Calculated results with some random noise added

BN (F-43m), C on B's site next to C on N's site / approximate HSE06 / binding energy for neutral defects (isolated defects minus complex) 6.25 eV
monoclinic HfO2 (P21/c), Ta on Hf's site next to interstitial N / approximate HSE06 (remark: Ta_Hf–N_i can rearrange into a lower defect; N_i can rearrange into a lower defect) / binding energy for Fermi energy at mid-gap (isolated defects minus complex) 0.64 eV
diamond cubic Si (Fd-3m), As on Si's site next to P on Si's site / approximate HSE06 / binding energy for As_Si• + P_Si• + 2 e⁻ -> (As_Si–P_Si)× (isolated defects minus complex) -0.26 eV
3C-SiC (No. 216), N–vacancy complex (NC–VC) / approximate HSE06 / binding energy for N_C• + Vac_C× + 2 e⁻ -> (N_C–Vac_C)′ (isolated defects minus complex) 0.47 eV
wurtzite GaN (No. 186), Mg–Be complex (Mg_Ga–Beᵢ) / approximate HSE06 / binding energy for Mg_Ga′ + Beᵢ•• -> (Mg_Ga–Beᵢ)• (isolated defects minus complex) 1.54 eV